Machine-learning estimates, not calculations

| Compound | Theory | Separation work [J m-2] |
|---|---|---|
| P63/mmc MoS2(0001) on C2/m In2Ge2O7(110) | estimated r2SCAN+rVV10 | 0.34 |